Estimates, from a fitted model

Columns: ML-estimated melting point T_m [kelvins]; ML-estimated modulus of compression [GPa]; ML-estimated microhardness [GPa]
Pd₇W: 1623, 212, 2.97
K₃TbI₆: 898, 11.3, 0.469
Ba₀.₆Sr₀.₄F₂: 1568, 59, 1.32
NaH3F4: 335, 16.8, 0.58
Na₃GdCl₆: 875, 23.7, 0.88
AsCl5: 248, 7.6, 0.64
Ru₂Y: 2009, 174, 5.3
CsSbO₃: 1438, 47.6, 2.72
HgDyCuSe₃ [Pnma]: 1231, 51, 1.56
Gd26In9Ir8: 1367, 65, 3.33
ordered Ba₀.₅Ca₀.₅O: 2335, 90, 5.00
Dy26Ta8In9 [P4/mbm]: 1525, 66, 3.08
Rb₂Hg₃S₄: 970, 25.7, 0.85
Cs₃MnCl₅: 814, 15.8, 0.56
FeSb: 1295, 84, 4.76
MgAg₂SnSe₄: 1119, 44.1, 1.52